Task: estimate the ML-r²SCAN result for Li2Ca3Nb2O9 (space group R32).
Answer: largest energy harvesting figure of merit e_31,f²/ε 1.9 GPa

Task: estimate the ML-r2SCAN shifted to the HSE06 gap result for K2RbYF6 (space group Fm-3m, #225).
Answer: direct absorption edge (α = 1 μm⁻¹) 8.4 eV

Task: estimate the ML-r2SCAN+rVV10 result for La4Y3S8 (space group C2/m).
Answer: imaginary dielectric function ε_2 (interband only) at 1 eV 3.4

Task: estimate the ML-r2SCAN+rVV10 result for non-crystalline (TiO2)0.5(PbO)0.5 (remark: a learned potential made the glass).
Answer: mean nearest-neighbour bond distance 2.20 Å

Q: What does ML-HSE give for RbSrO2(SeO3)Cl (space group P2_1/c, #14)?
A: The predicted direct gap E_g,dir with spin-orbit coupling included is 5.8 eV.

Task: estimate the ML-r2SCAN+rVV10 result for NiTe2As8S2 (space group Pm, #6).
Answer: imaginary dielectric function ε_2 (interband only) at 5 eV 8.3

Q: What does ML-r²SCAN give for Ca2ZnGa3Co2Pt2 (space group Pmmm, #47)?
A: The density of states at the Fermi energy is 0.39 per eV per atom.

Q: What does ML-r²SCAN give for CaZn8Co2 (space group C2/m)?
A: The lowest plasmon energy ħω_pl is 13 eV.

Q: What does ML-HSE give for Ra5SrSn5PtO18 (space group P1, #1)?
A: The clamped-ion polarisability is 52 Å³ per formula unit.

Q: What does ML-r2SCAN and r2SCAN+rVV10 give for Cu2InGaS4 (space group I-42m, #121)?
A: The ε_ionic is 2.7.

Q: What does ML-r2SCAN+U give for VCrSO6 (space group C2/c, #15)?
A: The magnetic transition temperature (MFA) is 122 K.

Task: estimate the ML-r²SCAN result for Y2Co15Ni2 (space group R-3m).
Answer: μ_0M 1.33 T

Q: What does ML-r2SCAN shifted to the HSE06 gap give for Tl2BaW2O8 (space group R-3m, #166)?
A: The index of refraction at 589 nm for light polarized perpendicular to the c-axis is 2.1.

Task: estimate the ML-r2SCAN+rVV10 result for ordered SnTe0.5Se1.5 (space group Pm, #6) (at 300 K).
Answer: κ_L along c 5 W/m·K

Q: What does ML-r²SCAN give for PbRuOsO5 (space group C2/c, #15)?
A: The SOC-corrected cohesive energy is 4.9 eV/atom.

Task: estimate the ML-r²SCAN result for Ta3PdGa3 (space group C2/m, #12).
Answer: stiffness matrix element C11 294 GPa